In place of calculations or measurements, all entries below give a machine-learned model's estimate of what the named method would yield. Some random noise has been added.

For the nearest-neighbour pair of the Cr interstitial and Te on the N sublattice in Si3N4 (P63/m), the pair stabilization energy (energy saved by combining two neutral defects into a neutral complex) expected from ML-HSE06 is -0.4 eV.
For the nearest-neighbour pair of a single Ru adatom and Na substituting for Mo in monolayer MoS2, the association energy (energy released on pairing, with all species neutral) expected from ML-HSE06 is 2.5 eV.
The ML-HSE06 pair stabilization energy (energy saved by combining two neutral defects into a neutral complex) for Bi substituting for P with Zr on the Ga sublattice as its nearest neighbour in zinc-blende GaP is about 0.14 eV.
ML-HSE06 | zinc-blende InP with the Cd-on-In substitution sitting right next to Ag at a site normally held by In | pair binding energy (neutral charge states, negative if unbound) | 0.2 eV
Density functional theory with ML-HSE06 puts the neutral-pair binding energy (positive when the pair is more stable than its separate neutral parts) for Y2O3 (Ia-3) containing one H atom in an interstitial position and Li occupying one Y site as nearest neighbours at 4.9 eV.
The ML-HSE06 functional places the pair dissociation energy (energy needed to split the neutral pair into isolated neutral defects) for S occupying one N site next to Au at an interstitial site in GaN at 1.8 eV.
Within ML-HSE06, the binding energy (cost of moving the two defects far apart, all species neutral) for a defect pair in bixbyite Sc2O3 with Au at a site normally held by Sc next to interstitial Mo comes to about 5.33 eV.
The ML-HSE06 functional places the binding energy for Ag at an interstitial site as a nearest neighbour of Cu at an interstitial site in bulk 2H-WSe2 (remark: all defects neutral) at 0.06 eV.
Note that the ML-HSE06 binding energy for a single Ge atom replacing Ga in the first coordination shell of Nb at an interstitial site in GaAs (remark: all defects neutral) is 0.1 eV.
Modelling a vacant Zn site immediately neighbouring a single Be atom replacing Zn in crystalline InGaZnO4, with Ga and Zn ordered in rows with ML-HSE06, one finds that the pair stabilization energy (energy saved by combining two neutral defects into a neutral complex) is 0.4 eV.
The ML-HSE06 pair binding energy (energy of the isolated neutral defects minus that of the neutral pair) for Te on the As sublattice and one Cd atom in place of a host Ga atom in adjacent positions in the zinc-blende GaAs lattice is 1.88 eV.
Note on Zr at a site normally held by Si directly beside the Pd-on-Si substitution in β-Si3N4 (remark: all defects neutral): defect-pair binding energy with ML-HSE06 is 1.51 eV.
The table lists the ML-HSE06 complex binding energy (sum of the two neutral formation energies minus that of the neutral pair) for the nearest-neighbour pair of an interstitial Fe atom and one Bi atom in place of a host As atom in InGaAs2 (P-4m2) as 0.1 eV.
ML-HSE06 predicts the neutral-pair binding energy (positive when the pair is more stable than its separate neutral parts) for the first-neighbour pair formed by the C_O substitutional defect and C occupying one O site in rutile GeO2 to be about 2.19 eV.
